Values estimated by a neural network for known or invented materials

Compound, Symmetry, System, Functional, Work function [eV]
Pt2ZrIn, "P6_3/mmc, hexagonal", (0001) surface plane, ML-DFT-r2SCAN, 4.1
ScTiN2, "R-3m, rhombohedral", (10-14) surface plane, ML-DFT-r2SCAN, 2.5
GdMnBi2, "P4/nmm, tetragonal", (001) surface plane, ML-DFT-r2SCAN, 4.5
BaIr2In9, P6/mmm, (10-12) surface, ML-RPBE, 3.8
AgCuZnAlS4, "I-4, tetragonal", (312) surface plane, ML-r²SCAN+rVV10, 5.8
ZnAg2, Cmcm, (010) surface, ML-DFT-r2SCAN, 4.3
GaCo3Ge5, "I4_1, tetragonal", (100) surface plane, ML-r²SCAN+rVV10, 4.6
CaLa7Zn12Ag4, "Fmmm, orthorhombic", (011) surface plane, ML-DFT-r2SCAN, 3.1
Zr2Ge3Si, Pmma, (001) surface, ML-DFT-PBEsol, 4.4
Rh8Zn7In3, Cmmm, (100) surface, ML-r²SCAN+rVV10, 4.6
K2GdS2, "P-3m1, trigonal", (01-11) surface plane, ML-DFT-r2SCAN, 2.1
Ti3TcZn2, "I-43m, cubic", (110) surface plane, ML-DFT-r2SCAN, 4.4
VCuSi, C2/c, (40-1) surface, ML-r²SCAN+rVV10, 4.6
Sc4GaC2, "P6_3/mmc, hexagonal", (10-10) surface plane, ML-DFT-r2SCAN, 3.1
Cr3Ir3N2, P63/mmc, (11-21) surface, ML-DFT-r2SCAN, 4.8
Cu5Si2S, "P-6m2, hexagonal", (11-22) surface plane, ML-DFT-r2SCAN, 4.7